| crystal | space group | case | theory | remark | result |
|---|---|---|---|---|---|
| Be(NH3)CO3 | Pna21 | N on O's site | ML-r²SCAN+rVV10 with HSE06 band edges | further charges may be stable | charge-state transition level (+/0) referenced to the VBM 0.61 eV |
| Pt | P63/mmc | dilute P solute | ML-DFT-r2SCAN | - | heat of solution with respect to the pure elemental solute 0.02 eV |
| GaTe2As | I-42d | - | ML-r²SCAN+rVV10 | - | average lattice thermal conductivity κL at 300 K without isotope scattering (Boltzmann transport equation, r2SCAN) 3.14 W m-1 K-1 |
| Nb3Sn/diamond(001) | - | - | ML-DFT-r2SCAN | - | interface energy 3.58 J m⁻² |
| BaPoO3 | R3c | - | ML-DFT-r2SCAN | - | r2SCAN electronic dielectric constant 5.39 |
| a-(MgO)0.77(Al2O3)0.149(SiO2)0.08 | - | - | an ML model of a learned potential | - | mass density 2.88 g cm⁻³ |
| Cu6Ni6Pt2C7 | P-6 | - | ML-DFT-r2SCAN | - | predicted electronic band gap 0.00 eV |
| Ba5H34O15 | F-43m | (110) surface plane | ML-r²SCAN+rVV10 | - | surface energy 0.41 J m⁻² |